Estimated by a model fitted to DFT

According to ML-predicted HSE06, nitrogen incorporated on the carbon sublattice adjacent to chlorine incorporated on the carbon sublattice in 3C-carborundum has a complex binding energy for (Cl_C–N_C)^+2 from Cl_C^+1 + N_C^+1 (energy released on pairing) of -0.22 eV.

At the ML-predicted HSE06 level, a manganese interstitial adjacent to an arsenic substitutional in diamond cubic elemental silicon (Fd-3m) shows a complex binding energy for Fermi level at the conduction band minimum (energy released on pairing) of 0.36 eV.

According to estimated HSE06, zinc incorporated on the aluminum sublattice adjacent to nitrogen incorporated on the oxygen sublattice in rhombohedral lanthanum aluminium oxide has a complex binding energy for neutral pair from neutral constituents (energy released on pairing) of 1.16 eV.

According to ML-HSE06, carbon incorporated on the germanium sublattice adjacent to arsenic incorporated on the silicon sublattice in zinc-blende SiGe (an ordered alloy) has a complex binding energy for neutral pair from neutral constituents (energy released on pairing) of 0.16 eV.

According to estimated HSE06, a chromium interstitial adjacent to lanthanum incorporated on the hafnium sublattice in o-hafnium(IV) oxide (Pca21) has a complex binding energy for (La_Hf–Cr_i)^-1 from La_Hf^-1 + Cr_i^0 (energy released on pairing) of 0.38 eV.

At the surrogate HSE06 level, a nickel interstitial adjacent to a carbon interstitial in monoclinic zirconium(IV) oxide shows a complex binding energy for (C_i–Ni_i)^-2 from C_i^-2 + Ni_i^0 (energy released on pairing) of 0.95 eV.

At the surrogate HSE06 level, Re on Cu's site next to interstitial Cr in Cu2O (Pn-3m) shows a complex binding energy for (Re_Cu–Cr_i)^+1 from Re_Cu^+1 + Cr_i^0 (energy released on pairing) of 0.59 eV.

According to ML-predicted HSE06, lutetium incorporated on the silicon sublattice adjacent to indium incorporated on the silicon sublattice in sinoite (disilicon dinitride oxide) has a complex binding energy for (In_Si–Lu_Si)^0 from In_Si^0 + Lu_Si^0 (energy released on pairing) of 0.57 eV.

At the surrogate HSE06 level, iron incorporated on the zirconium sublattice adjacent to bromine incorporated on the oxygen sublattice in HfZrO4 (hafnium zirconate) (Pc) (an ordered alloy) shows a complex binding energy for (Br_O–Fe_Zr)^+2 from Br_O^+1 + Fe_Zr^+1 (energy released on pairing) of 0.93 eV.

According to ML-HSE06, N on S's site next to Te on S's site in 2H-WS2 (P63/mmc) has a complex binding energy for (N_S–Te_S)^-1 from N_S^-1 + Te_S^0 (energy released on pairing) of 0.18 eV.

According to ML-predicted HSE06, tungsten incorporated on the zinc sublattice adjacent to molybdenum incorporated on the zinc sublattice in zinc-blende ZnSe (F-43m) has a complex binding energy for (Mo_Zn–W_Zn)^+3 from Mo_Zn^+1 + W_Zn^+2 (energy released on pairing) of -0.56 eV.

According to ML-estimated HSE06, a manganese interstitial adjacent to carbon incorporated on the indium sublattice in ZB indium monophosphide has a complex binding energy for (C_In–Mn_i)^+2 from C_In^+1 + Mn_i^+1 (energy released on pairing) of 0.52 eV.

According to estimated HSE06, a cobalt interstitial adjacent to iodine incorporated on the fluorine sublattice in CaF2 (calcium difluoride) (Fm-3m) has a complex binding energy for (I_F–Co_i)^+4 from I_F^+2 + Co_i^+2 (energy released on pairing) of -1.01 eV.

At the ML-estimated HSE06 level, interstitial Be next to interstitial N in wurtzite AlN (P63mc) shows a complex binding energy for Fermi level at the conduction band minimum (energy released on pairing) of 1.39 eV.

At the estimated HSE06 level, a nitrogen interstitial adjacent to a fluorine interstitial in anatase titanium(IV) oxide shows a complex binding energy for (F_i–N_i)^+4 from F_i^-1 + N_i^+5 (energy released on pairing) of 0.73 eV.

At the surrogate HSE06 level, zinc incorporated on the magnesium sublattice adjacent to gallium incorporated on the magnesium sublattice in MgO (magnesium monoxide) (Fm-3m) shows a complex binding energy for (Ga_Mg–Zn_Mg)^+1 from Ga_Mg^+1 + Zn_Mg^0 (energy released on pairing) of 0.09 eV.

At the ML-HSE06 level, a hydrogen interstitial adjacent to manganese incorporated on the zirconium sublattice in ZrSiO4 (zirconium(IV) silicate) (I41/amd) shows a complex binding energy for (Mn_Zr–H_i)^+1 from Mn_Zr^0 + H_i^+1 (energy released on pairing) of 0.25 eV.

At the estimated HSE06 level, an iron interstitial adjacent to phosphorus incorporated on the zinc sublattice in sphalerite zinc telluride shows a complex binding energy for Fermi level at the conduction band minimum (energy released on pairing) of 0.47 eV.

According to ML-HSE06, the oxygen self-interstitial adjacent to calcium incorporated on the gallium sublattice in InGaZnO4 (indium gallium zinc oxide) (P2/m) (an ordered alloy) has a complex binding energy for (Ca_Ga–O_i)^+2 from Ca_Ga^+1 + O_i^+1 (energy released on pairing) of 0.84 eV.

At the ML-estimated HSE06 level, a hydrogen interstitial adjacent to carbon incorporated on the indium sublattice in bixbyite diindium trioxide (Ia-3) shows a complex binding energy for (C_In–H_i)^+1 from C_In^+1 + H_i^+1 + e⁻ (energy released on pairing) of 1.24 eV.

According to estimated HSE06, Si on O's site next to Te on O's site in β-Ga2O3 (C2/m) has a complex binding energy for (Si_O–Te_O)^+6 from Si_O^+4 + Te_O^+2 (energy released on pairing) of -0.92 eV.

According to ML-HSE06, interstitial Cr next to interstitial vanadium (V, which isn't a vacancy) in beta-Si3N4 (P63/m) has a complex binding energy for (Cr_i–vanadium_i)^+1 from Cr_i^0 + vanadium_i^+1 (energy released on pairing) of 1.51 eV.

At the estimated HSE06 level, a tellurium substitutional adjacent to a silicon substitutional in germanium-I shows a complex binding energy for neutral pair from neutral constituents (energy released on pairing) of -0.08 eV.

According to ML-HSE06, C on O's site next to Sr on Si's site in alpha-quartz SiO2 (P3221) has a complex binding energy for (C_O–Sr_Si)^0 from C_O^0 + Sr_Si^0 (energy released on pairing) of 4.94 eV.

According to ML-HSE06, Si on As's site next to W on Ga's site in zinc-blende GaAs (F-43m) has a complex binding energy for (Si_As–W_Ga)^+2 from Si_As^-1 + W_Ga^+3 (energy released on pairing) of 1.17 eV.

At the ML-predicted HSE06 level, a manganese interstitial adjacent to a vanadium substitutional in diamond (carbon) shows a complex binding energy for (vanadium_C–Mn_i)^+1 from vanadium_C^0 + Mn_i^+1 (energy released on pairing) of 2.28 eV.

At the estimated HSE06 level, antimony incorporated on the tungsten sublattice adjacent to nitrogen incorporated on the selenium sublattice in 2H-tungsten(IV) selenide shows a complex binding energy for (N_Se–Sb_W)^-1 from N_Se^0 + Sb_W^-1 (energy released on pairing) of 0.14 eV.

According to surrogate HSE06, Ga on B's site next to interstitial H in h-BN (P63/mmc) has a complex binding energy for (Ga_B–H_i)^+1 from Ga_B^0 + H_i^+1 (energy released on pairing) of 0.74 eV.

According to estimated HSE06, yttrium incorporated on the lanthanum sublattice adjacent to arsenic incorporated on the oxygen sublattice in hexagonal lanthanum sesquioxide has a complex binding energy for neutral pair from neutral constituents (energy released on pairing) of 0.35 eV.

According to ML-HSE06, zinc incorporated on the aluminum sublattice adjacent to scandium incorporated on the aluminum sublattice in alpha-aluminum(III) oxide (R-3c) has a complex binding energy for (Sc_Al–Zn_Al)^-1 from Sc_Al^0 + Zn_Al^-1 (energy released on pairing) of 0.11 eV.

At the ML-estimated HSE06 level, zirconium incorporated on the molybdenum sublattice adjacent to fluorine incorporated on the sulfur sublattice in 2H-moly disulfide shows a complex binding energy for Fermi level in the middle of the gap (energy released on pairing) of 1.4 eV.

According to ML-estimated HSE06, a lithium interstitial adjacent to phosphorus incorporated on the oxygen sublattice in cubic yttrium sesquioxide (Ia-3) has a complex binding energy for (P_O–Li_i)^+2 from P_O^+1 + Li_i^+1 (energy released on pairing) of 0.06 eV.